Within ML-r²SCAN+rVV10, bilayer V₂TiSe₄ (remark: this method failed a lab check) is found to have an interlayer separation energy of 0.348 J/m2.
Within ML-r²SCAN+rVV10, trigonal Ge₂Sb₂Te₅ (0001) on hexagonal PtSn (101̄1) (remark: this method failed a lab check) is found to have a work of interfacial separation of 1.16 J/m2.